LiCrAs2O7 in C2 / ML-DFT-r2SCAN / vibrational Helmholtz free energy at 1000 K: -184 meV atom⁻¹
BaYCuTe2S in Cmcm / ML-DFT-r2SCAN / vibrational Helmholtz free energy at 1000 K: -478 meV atom⁻¹
κ-Hf9Mo4Ni / ML-DFT-r2SCAN / vibrational Helmholtz free energy at 1000 K: -451 meV atom⁻¹
Sr3Al2CrBi3O12 in P1 / ML-DFT-r2SCAN / vibrational Helmholtz free energy at 1000 K: -258 meV atom⁻¹
LaRhSi in Pnma / ML-DFT-r2SCAN / vibrational Helmholtz free energy at 1000 K: -416 meV atom⁻¹
CdZnGe2P4 in I-4 / ML-DFT-r2SCAN / vibrational Helmholtz free energy at 1000 K: -328 meV atom⁻¹
Sr2Pt3O4Cl2 in I4/mmm / ML-DFT-r2SCAN / vibrational Helmholtz free energy at 1000 K: -320 meV atom⁻¹
BeHgGe2As4 in I-4 / ML-DFT-r2SCAN / vibrational Helmholtz free energy at 1000 K: -379 meV atom⁻¹
Ca2Cu9AuO18 in R-3m / ML-r2SCAN+U / vibrational Helmholtz free energy at 1000 K: -200 meV atom⁻¹
Ca3GaAs3 in Pnma / ML-DFT-r2SCAN / vibrational Helmholtz free energy at 1000 K: -406 meV atom⁻¹
Sr3InCl3F6 in P63/m / ML-DFT-r2SCAN / vibrational Helmholtz free energy at 1000 K: -354 meV atom⁻¹
NiFe2TiO6 in R3 / ML-r2SCAN+U / vibrational Helmholtz free energy at 1000 K: -189 meV atom⁻¹
BaAg2GeSe2S2 in C2 / ML-r2SCAN+rVV10 / vibrational Helmholtz free energy at 1000 K: -470 meV atom⁻¹
Mo2Ga5 in P4/mbm / ML-DFT-r2SCAN / vibrational Helmholtz free energy at 1000 K: -395 meV atom⁻¹
NaMgAsO4 in Pnma / ML-r2SCAN+U / vibrational Helmholtz free energy at 1000 K: -197 meV atom⁻¹
Ba2Lu2O5 in P21/c / ML-DFT-r2SCAN / vibrational Helmholtz free energy at 1000 K: -327 meV atom⁻¹
BaSrU2O8 in Pc / ML-DFT-r2SCAN / vibrational Helmholtz free energy at 1000 K: -284 meV atom⁻¹
MnAl6H16 in P-1 / ML-r2SCAN+rVV10 / vibrational Helmholtz free energy at 1000 K: -18 meV atom⁻¹
Y3Ta2InO11 in Pmma / ML-DFT-r2SCAN / vibrational Helmholtz free energy at 1000 K: -227 meV atom⁻¹
TiBi3Sb2O6F3 in P3m1 / ML-r2SCAN+U / vibrational Helmholtz free energy at 1000 K: -325 meV atom⁻¹
Au7S10Cl in P-31m / ML-DFT-r2SCAN / vibrational Helmholtz free energy at 1000 K: -391 meV atom⁻¹
Ba11W4O23 in P1 / ML-DFT-r2SCAN / vibrational Helmholtz free energy at 1000 K: -309 meV atom⁻¹
Rb3GeTe3 in C2/c / ML-DFT-r2SCAN / vibrational Helmholtz free energy at 1000 K: -587 meV atom⁻¹
Cs2C2S5 in C2/c / ML-r2SCAN+rVV10 / vibrational Helmholtz free energy at 1000 K: -374 meV atom⁻¹
YN in Fm-3m / ML-DFT-r2SCAN / vibrational Helmholtz free energy at 1000 K: -246 meV atom⁻¹
Sr2Y2S5 in C2/c / ML-r2SCAN+rVV10 / vibrational Helmholtz free energy at 1000 K: -372 meV atom⁻¹
TlZn2O2 in Imma / ML-DFT-r2SCAN / vibrational Helmholtz free energy at 1000 K: -377 meV atom⁻¹
S6H8CdBr2N2 in P21/m / ML-r2SCAN+rVV10 / vibrational Helmholtz free energy at 1000 K: -139 meV atom⁻¹
Na2BaMg(SbO4)2 in P-3 / ML-DFT-r2SCAN / vibrational Helmholtz free energy at 1000 K: -265 meV atom⁻¹
Cr47C48As in P-62m / ML-DFT-r2SCAN / vibrational Helmholtz free energy at 1000 K: -115 meV atom⁻¹
Ca5Mg9Ga2Sb12 in Pbam / ML-r2SCAN+rVV10 / vibrational Helmholtz free energy at 1000 K: -434 meV atom⁻¹
Mg(OH)Cl in P6_3mc / ML-DFT-r2SCAN / vibrational Helmholtz free energy at 1000 K: -150 meV atom⁻¹